Estimated by a model fitted to DFT

Compound & Method & Remark & Work of separation [J/m²] \\
\hline
P63/mmc K3P(0001) on Fm-3m Mg2Sn(111) & surrogate r²SCAN+rVV10 & - & 0.72 \\
AgYTe2(101) grown on Mg3Sb2(01-11) & surrogate r²SCAN+rVV10 & - & 0.46 \\
Pbcm CaNb2O4(100) on F-43m CdSe(100) & surrogate r²SCAN+rVV10 & - & 0.88 \\
FePt(100) grown on NbRh3(100) & surrogate r²SCAN+rVV10 & - & 5.15 \\
R-3m Pt3Te4(0001) on Fm-3m Cu(100) & surrogate r²SCAN+rVV10 & - & 1.52 \\
BaAg5(0001) grown on Mo2C(101) & surrogate r²SCAN+rVV10 & - & 2.25 \\
PrOBr(001) grown on ZnSnP2(100) & surrogate r²SCAN+rVV10 & - & 0.27 \\
ZnSb(010) grown on InOF(101) & surrogate r²SCAN+rVV10 & - & 1.06 \\
Im-3 IrAs3(110) on I-42d CuAlTe2(110) & surrogate r²SCAN+rVV10 & - & 1.4 \\
MoSi2(110) grown on LaCuOS(102) & surrogate r²SCAN+rVV10 & this method failed a lab check: work of separation & 1.36 \\
Sc(0001)/Mo2N(100) & surrogate r²SCAN+rVV10 & this method has passed no lab check, and failed one on pairs that react & 3.89 \\
Co(0001)/ZnWO4(010) & surrogate r²SCAN+rVV10 & this method failed a lab check: a work of adhesion's change between two substrates & 1.04 \\
P-6m2 MoP(10-10) on Fm-3m TbAs(100) & surrogate r²SCAN+rVV10 & - & 1.35 \\
Pm-3m LaSn3(100) on Cmc21 Ca3Ti2O7(100) & surrogate r²SCAN+rVV10 & this method failed a lab check: work of separation & 0.87 \\
Pt2Ge3(001) grown on NbSe3(10-1) & surrogate r²SCAN+rVV10 & - & 0.81 \\
Im-3m Cr(100) on P63mc KSnAs(10-10) & surrogate r²SCAN+rVV10 & this method failed a lab check: work of separation & 1.75 \\